Machine-learning estimates for materials that may not exist:

When the (0001) surface plane of Au6 Co3 In2 La20 Rh1 [P-3m1, #164] is calculated with ML-r2SCAN+rVV10, the workfunction is 2.9 eV.